Compound; Space group; Case; Functional; Remark; Result
InPSb (Sb content 31.25%)/In₀.₂₅Ga₀.₇₅As₀.₅₆₂₅Sb₀.₄₃₇₅ heterostructure on InAs(001); -; -; ML-HSE06 + SOC; this method failed a lab check; electron barrier from the first layer into the second -0.1 eV
ZnTlCsSiTe₄; I222, no. 23; (0 1 3)-oriented surface; ML-DFT (r2SCAN); -; ionization potential 4.6 eV